Machine-learning estimates, not calculations

Calculations on Li on Si's site next to Re on Si's site in 4H-SiC with ML-predicted HSE06 yield a binding energy (positive if they attract) (Fermi level at the valence band's top) of 1.04 eV.
Calculations on a complex of silicon in place of one hafnium atom and zinc on the hafnium site in Hf0.5Zr0.5O2 in hafnia's polar orthorhombic form, with Hf and Zr in alternate (001) planes with ML-predicted HSE06 (remark: shallow levels aren't counted) yield a position of the +2/+1 level above the VBM of 0.39 eV.
With estimated HSE06, we obtain for an extra Li atom between lattice sites and the Si-on-Hf substitution side by side in monoclinic HfO2 a binding energy (Fermi level at mid-gap) of 0.9 eV.
With surrogate HSE06, we obtain for the C_O-Cd_Al pair in sapphire (Al2O3) (remark: shallow levels aren't counted) a ε(+5/+3) referenced to the valence band edge of 1.31 eV.
With ML-HSE06, we obtain for a nearest-neighbor pair of substitutional tantalum on the gallium sublattice and calcium in place of one gallium atom in zinc-blende GaAs a complex binding energy, Ca_Ga(-1) + Ta_Ga(+1) → Ca_Ga–Ta_Ga(0) of 0.36 eV.
With ML-HSE06, we obtain for a single As atom replacing Ga and Na occupying one Ga site side by side in wurtzite GaN a binding energy (positive if they attract) (between neutral defects) of 5.45 eV.
With surrogate HSE06, we obtain for the Al_Sr-In_Ti complex in tetragonal SrTiO3 a E_B (neutral) of 3.11 eV.
Calculations on Ge atom at an interstitial site carrying total charge 0 in InP (zinc-blende) with ML-predicted r2SCAN yield a migration barrier of 0.83 eV.
Calculations on the As_C-Na_i pair in diamond with ML-predicted HSE06 yield a binding energy (positive if they attract) (As_C(0) + Na_i(+1) → As_C–Na_i(+1)) of 0.37 eV.
With ML-HSE06, we obtain for substitutional Pd on the Si sublattice paired with interstitial N in diamond cubic Si [Fd-3m] a binding energy (positive if they attract) (Pd_Si(0) + N_i(+1) → Pd_Si–N_i(+1)) of 1.28 eV.
Calculations on Si on the N sublattice and Sr on the Si sublattice side by side in β-Si3N4 with ML-estimated HSE06 (remark: shallow levels aren't counted) yield an energy of the -1/-3 transition below the conduction band bottom of 1.18 eV.
With ML-HSE06, we obtain for a complex of substitutional Hf on the W sublattice and a missing W atom in bulk 2H-WSe2 an association energy for Hf_W(0) + v_W(0) → Hf_W–v_W(0) of 1.15 eV.